{"compound": "Mo3Ge/Ga2AsSb (001) interface", "method": "ML-r2SCAN", "interface energy [J/m²]": 1.3}
{"compound": "elemental manganese", "space_group": "Fm-3m", "system": "dilute Sb solute", "method": "ML-r2SCAN", "heat of solution from its element [eV]": 0.0}
{"compound": "NaHg2PtS4", "space_group": "Pmn21", "system": "Na and Hg on each other's sites, charge: 0", "method": "ML-r2SCAN", "energy to exchange two nearby atoms [eV]": 0.2}
{"compound": "ZrTeS bilayer", "method": "ML-r²SCAN+rVV10", "remark": "this method failed a lab check", "work of separation [J/m²]": 0.28}